Output of a DFT surrogate for possibly hypothetical materials (not first-principles results)

[ML-r2SCAN] NiBa on a ZrO2 substrate (remark: a learned potential made the glass; this method failed a lab check): gate electrode EWF = 3.56 eV